# ML estimates for possibly hypothetical materials (not calculations)

We ran ML-HSE06 on an As-on-Mg antisite defect in LaMg$_2$Zn$_3$Cd$_2$CuAs$_6$ (space group C2/m, no. 12) (remark: further charges may be stable) and found that its transition level above valence band (+1/0) is 0.35 eV.

When R3c BiFeO3(11-20) on P63mc ZnO(11-20) is calculated with ML-r2SCAN+rVV10 with HSE06 band edges, the valence offset (film less substrate) is 0.23 eV.